Compound  Symmetry  System  Method  Migration energy barrier [eV]
ScN  F-43m  vacancy-mediated N self-diffusion, ion charge: -3, path: the easiest  ML-r²SCAN on a learned potential's paths  2.19